None of the values below was calculated or measured; each is a machine-learned estimate of what the named method would yield. Some random noise has been added.

Question: For nitrogen on a host lattice site at the buried interface of Mo (bcc)-covered SiGe(001) (remark: an idealized interface), what is the energy of segregation (dopant at the optimal interface site minus dopant in the semiconductor) in estimated r²SCAN? Answer: -3.1 eV.
For the segregation energy (final minus initial energy as the dopant leaves the semiconductor interior for the best interface site) for the Sc2Pt/Si(001) heterointerface hosting one gallium atom in place of a host Si atom (remark: an idealized interface), the estimated r²SCAN value is -1.3 eV.
For an interface between a-Lu2O3 and Ge(001) containing interstitial scandium (remark: an idealized interface; a learned potential made the glass), the estimated r²SCAN dopant segregation energy (positive if the dopant prefers the semiconductor interior to every interface site) is about -4.1 eV.
System: an extra vanadium atom between lattice sites at the buried interface of Yb3Ge5-covered Si(111) (remark: an idealized interface); functional: estimated r²SCAN; segregation energy (final minus initial energy as the dopant leaves the semiconductor interior for the best interface site): -0.95 eV.
For copper at an interstitial site where Ni2Si (Co2Si type) meets Ge(111) (remark: an idealized interface), the estimated r²SCAN segregation energy (minimum dopant energy over interface sites minus its energy within the semiconductor) is -1.9 eV.
Next is the Ag_i defect where Mo meets Si(001) (remark: an idealized interface), where estimated r²SCAN puts the segregation energy per dopant atom at -2.2 eV.
For an extra sulfur atom between lattice sites at the plane of contact between ZrSi2 (C49) and Ge(110) (remark: an idealized interface), the best-site segregation energy (interface minus semiconductor interior) expected from estimated r²SCAN is -3.6 eV.
Estimated energy of segregation (dopant at the optimal interface site minus dopant in the semiconductor) for the ruthenium interstitial at the interface of Si(001) with an overlayer of Mo (remark: an idealized interface) (estimated r²SCAN): -1.92 eV.
Based on estimated r²SCAN, the interface segregation energy for tin substituting for Si placed at the Pt3Sn-on-Si(001) interface (remark: an idealized interface) is estimated at -0.4 eV.
